The ML-estimated coefficient of thermal expansion of ZnNa0.5Li0.5F2.8O0.1 takes the value 17.6 10⁻⁶/K.
The ML-estimated coefficient of thermal expansion of Sn(WO4)2 takes the value -1.8 10⁻⁶/K.